ML-r²SCAN predicts that Cs4AlSb3(0 1 0) surface (P-1, no. 2) has a surface energy γ of 0.2 J m-2.

ML-r2SCAN+rVV10 with HSE06 band edges predicts that Re(0001)/KCl(110) has a φ_Bn of 2.5 eV.

ML-r2SCAN+rVV10 with HSE06 band edges predicts that Pb(001)/LiTaO3(11−20) has a φ_Bn of 0.9 eV.

an ML model of a dielectric-dependent hybrid with spin–orbit coupling predicts that the KTaO3/NaTa0.5Sb0.5O3 heterojunction, strained to LaAl0.75Sc0.25O3 (001) (remark: this method failed a lab check) has a band offset VBM(KTaO3) − VBM(NaTa0.5Sb0.5O3) of 0.5 eV.

ML-HSE06 with spin–orbit coupling gives the Al0.875Ga0.125As/Hg0.3125Zn0.6875S heterojunction, strained to Si (110) (remark: this method failed a lab check) a band offset VBM(Al0.875Ga0.125As) − VBM(Hg0.3125Zn0.6875S) of 0.9 eV.

an ML model of a dielectric-dependent hybrid with spin–orbit coupling predicts that the β-AlIn0.5Ga0.5O3/β-Al0.5In0.25Ga1.25O3 heterojunction, strained to β-AlIn0.5Ga0.5O3 (010) (remark: this method failed a lab check) has a band offset VBM(β-AlIn0.5Ga0.5O3) − VBM(β-Al0.5In0.25Ga1.25O3) of -0.2 eV.

ML-r²SCAN predicts that PaHfN2 (P4/mmm, no. 123) has an estimated band gap of 0.0 eV.

ML-r2SCAN+rVV10 with HSE06 band edges predicts that Y(0001)/ThO2(111) has a φ_Bn of 1.3 eV.

ML-r²SCAN predicts that a neutral v_C center in CeHfC2 (R-3m, no. 166) (C-rich) has an energy of formation of 0.3 eV.

ML-r²SCAN gives Sn2Rh3Ga (P-3m1) a formation energy per atom of -0.4 eV per atom.

ML-r2SCAN+rVV10 predicts that ZnInAlP2S (Cm, no. 8) has a K_0 of 77 GPa.

an ML model of the study of adsorption in HSE06 (starting from r2SCAN's structures) predicts that the (010) surface of Ca2Dy2O5 (Ima2) has a hybrid-DFT (HSE06) adsorption energy for *F of -0.4 eV.

ML-r²SCAN gives TiAl11 (Im-3m, no. 229) an estimated band gap of 0.0 eV.

ML-HSE predicts that ordered Ba0.75Sr2.25CaTaNbO9 (P3m1, no. 156) has an estimated band gap of 4.6 eV.

ML-r2SCAN+rVV10 gives La2GeAt2 (R-3m, no. 166) a m_h of 1.3 m_e.

ML-r2SCAN+rVV10 with HSE06 band edges predicts that I41/amd Sn(100) on P-3m1 ZrS2(0001) (remark: this method failed a lab check) has a φ_Bn of 0.3 eV.

ML-r2SCAN+rVV10 gives Si6H12ClWBiO5 (Cc, no. 9) a shear elastic modulus of 7 GPa.

ML-r²SCAN gives Y2NbGaCo3Ir2 (P4/mmm, no. 123) an estimated band gap of 0.0 eV.

ML-PBE0 predicts that Ca3ZrTi2Si3Te15 (C2/c, no. 15) (remark: without LO-TO splitting) has a highest Γ-point phonon frequency of 411 cm^-1.

ML-r²SCAN predicts that a Cd3Sn electrode on amorphous Al2O3 (remark: a learned potential made the glass; this method failed a lab check) has a Φ_m,eff of 4.0 eV.

ML-r²SCAN gives ZnAsF5 (C2/c, no. 15) (remark: without LO-TO splitting) a highest Γ-point phonon frequency of 622 cm^-1.

ML-r²SCAN predicts that YSc(BO3)2 (R-3) (at 300 K) has a k_L (no isotope scattering) of 9 W m⁻¹ K⁻¹.

ML-HSE gives Be4BP (R-3m) an estimated band gap of 0.3 eV.

ML-r2SCAN+rVV10 gives amorphous As20Sb6Te66Se8 (remark: a learned potential made the glass) a mass density ρ_m of 5.5 g/cm3.

ML-r2SCAN+rVV10 predicts that C15H15ClO6 (P21, no. 4) has an estimated band gap of 3.4 eV.

ML-r2SCAN+rVV10 gives W(110)/Pd2Si(10−11) (remark: this method failed a lab check) an interface separation energy of 3.8 J m-2.

ML-r2SCAN, quasi-harmonic to first order predicts that SrCa2Si2O7 (Cmcm, no. 63) has a mean linear thermal expansion coefficient at room temperature from r2SCAN of 10 ×10⁻⁶ K⁻¹.

ML-r2SCAN with HSE06's shift predicts that amorphous K31Sn15Te38As16 (remark: a learned potential made the glass; this method failed a lab check) has an estimated Tauc gap of 1.1 eV.

ML-r2SCANh predicts that Hf2TiNi4Sb4P (I-42m, no. 121) has a formation energy per atom of -0.7 eV per atom.

ML-r²SCAN gives ordered Na0.5Li0.5Bi(2 1 2) surface (P4/mmm, no. 123) a surface energy γ of 0.3 J m-2.

ML-r2SCAN+rVV10 predicts that Bi(0001)/Li3PO4(010) (remark: this method failed a lab check) has an interface separation energy of 0.2 J m-2.

ML-r²SCAN gives Ca3Pd7Ag2 (R-3m) a formation energy per atom of -0.5 eV per atom.